Values estimated by a neural network for materials that may not exist.

La2CI2 (space group P-3m1) | ML-r2SCAN+rVV10 | energy separation between the two lowest conduction bands 2.4 eV
RaNa8CaAs4 (space group P3m1) | ML-r²SCAN | energy separation between the two lowest conduction bands 1.3 eV
BaCaIn4Te8 (space group P4/nbm) | ML-r2SCAN+rVV10 | energy separation between the two lowest conduction bands 0.5 eV
Zn2(SO3)F2 (space group Pnma) | ML-r²SCAN | energy separation between the two lowest conduction bands 0.0 eV
Al2Te2Se (space group Cc) | ML-r2SCAN+rVV10 | energy separation between the two lowest conduction bands 0.2 eV
CaSiN2 (space group C2/c) | ML-r²SCAN | energy separation between the two lowest conduction bands 0.1 eV
Sr3BiP (space group R-3c) | ML-r2SCAN+rVV10 | energy separation between the two lowest conduction bands 0.7 eV
Na2MgF4 (space group Pbam) | ML-r²SCAN | energy separation between the two lowest conduction bands 2.0 eV
Rb2CaCl4 (space group P4/mmm) | ML-r2SCAN+rVV10 | energy separation between the two lowest conduction bands 0.6 eV
H12C18S2N3O7F7 (space group C2/c) | ML-r2SCAN+rVV10 | energy separation between the two lowest conduction bands 0.0 eV
ZrSnSe3 (space group Pnma) | ML-r2SCAN+rVV10 | energy separation between the two lowest conduction bands 0.0 eV
C17H12BrNbO (space group P-1) | ML-r2SCAN+rVV10 | energy separation between the two lowest conduction bands 0.0 eV